Estimates from a network trained on simulations (not first-principles results):

Within ML-r2SCAN, a neutral O vacancy in Sr3Rh3Zr2SbO14 (P321) (O-rich) is found to have an energy of formation of 3.2 eV.
a Mg(0001) [P6_3/mmc]/LaRhO3(110) [Pnma] Schottky contact was studied in ML-r2SCAN+rVV10 with HSE06 band edges (remark: this method failed a lab check), where its electron injection barrier equals 0.6 eV.
amorphous SiO2/HfO2 with an oxide layer of 75% Rb and 25% W was studied in ML-r2SCAN (remark: a learned potential made the glass; this method failed a lab check; the HfO2 is largely crystalline), where its threshold voltage shift ΔVth equals -1.63 V.
Va_Rh in RhAsSe (No. 198) was studied in ML-r2SCAN with HSE06 band edges (remark: further charges may be stable), where its ε(0/-1) − Ev equals 0.7 eV.
Ti2AlN(0001) [P6_3/mmc] on a BeTe(110) [F-43m] substrate was studied in ML-r2SCAN+rVV10 (remark: this method failed a lab check), where its ideal work of separation equals 2.3 J m-2.
Within ML-r2SCAN+rVV10, amorphous Si42B21Co21La16 oxynitride with 17% N (remark: a learned potential made the glass) is found to have a formation energy per atom of -2.5 eV atom⁻¹.
Within an ML model of the study of adsorption in HSE06 (starting from r2SCAN's structures), the YNi5Zn7 (001) surface (No. 44) is found to have an energy of hydrogen adsorption with the Heyd–Scuseria–Ernzerhof (HSE06) functional of -0.7 eV.
Within ML-HSE06, the (100) surface of Mg2Sn2Sb3P (C2) (from the bulk band edges) is found to have an IP of 5.2 eV.
Cu3NbS4(110) [P-43m] with a ZnGa2Se4(100) [I-4] overlayer was studied in ML-r2SCAN+rVV10 with HSE06 band edges, where its valence band offset ΔEv (positive if lower in Cu3NbS4) equals -0.8 eV.
Within ML-GW (G0W0 from r2SCAN), Ca3Ag4ZnAs4S12 (No. 146) is found to have a predicted Eg of 3.2 eV.
Within ML-r2SCAN+rVV10, Sn2Ti3O8 (No. 12) is found to have a predicted Eg of 1.4 eV.
Within ML-r2SCAN+rVV10 with HSE06 band edges, a VRh3(110) [Pm-3m]/GeAsSe(001) [Pnna] Schottky contact (remark: this method failed a lab check) is found to have an electron injection barrier of 1.3 eV.
magnesium gallium oxide (No. 62) was studied in ML-r2SCANh, where its ε(0) equals 22.
Within ML-r2SCAN, Y3Pd3Sn2 (No. 63) is found to have a plasma frequency ωp of 2.8 eV.
Within ML-r2SCAN, Rb8Tl11 (No. 167) is found to have a predicted Eg of 0.0 eV.
Within ML-r2SCAN and r2SCAN+rVV10, K2AgNbS4 (No. 70) is found to have an ion-clamped dielectric constant of 4.2.
Cd(0001) on Si-ended W5Si3(110) (W5Si3 structure) was studied in ML-r2SCAN+rVV10 (remark: this method failed a lab check), where its ideal work of separation equals 1.3 J m-2.
Ru(0001) on Ta2C(01−12) (anti-CdI2 structure) was studied in ML-r2SCAN+rVV10 (remark: this method failed a lab check), where its ideal work of separation equals 4.5 J m-2.
C12H11ClN2O3 (No. 4) was studied in ML-HSE06, where its ion-clamped dielectric constant equals 2.9.
AlTl2Ga3MoO12 (No. 9) was studied in ML-r2SCAN, where its ε(0) equals 22.
the interface of GaSb0.5As0.5 with GaSb, coherently strained to (001)-oriented GaSb was studied in ML-HSE06+SOC (remark: this method failed a lab check), where its conduction band offset ΔEc (positive if lower in GaAs0.5Sb0.5) equals 0.4 eV.
Within ML-r2SCAN, ordered TiAl0.25Ga0.75 (No. 123) is found to have a plasma frequency ωp of 4.3 eV.
Within ML-HSE06, Pd vacancy in Pd3As2S8 (P-3m1) (remark: further charges may be stable) is found to have an ε(0/-1) − Ev of 1.0 eV.
O_As in ordered BeSn0.5Si0.5As2 (No. 82) (optimal growth conditions for forming the defect) was studied in ML-r2SCAN with HSE06 band edges (remark: further charges may be stable), where its formation energy for EF in the middle of the band gap equals 3.3 eV.
the interface of Sr0.5Ba0.5HfO3 with Pb0.5Sr0.5HfO3, coherently strained to (001)-oriented BaHf0.5Sn0.5O3 was studied in an ML model of a dielectric-dependent hybrid+SOC (remark: this method failed a lab check), where its conduction band offset ΔEc (positive if lower in Ba0.5Sr0.5HfO3) equals -0.5 eV.
Within ML-r2SCAN, iridium in molybdenum at 600 K is found to have a GB segregation free energy of -1.3 eV.
Within ML-r2SCAN, Sr3Zn4 (No. 71) is found to have an enthalpy of formation of -0.2 eV atom⁻¹.
Within ML-r2SCAN with HSE06 band edges, C_P in BaCuSi2P3 (No. 11) (optimal growth conditions for forming the defect) (remark: further charges may be stable) is found to have a formation energy for EF in the middle of the band gap of 2.4 eV.
a bilayer of Na2WSe4 was studied in ML-r2SCAN+rVV10 (remark: this method failed a lab check), where its W_sep equals 0.24 J m-2.
Within ML-r2SCAN+rVV10, quasi-harmonic to first order, FICl2 (Pnma) is found to have a mean linear thermal expansion coefficient at room temperature from r2SCAN of 34 10⁻⁶/K.
Within ML-r2SCAN, crystalline Hf3V on amorphous ZrO2 (remark: a learned potential made the glass) is found to have an unrelaxed work of adhesion of 4.7 J m-2.
Within ML-r2SCAN, Y3Cu3Al (No. 63) is found to have a predicted Eg of 0.0 eV.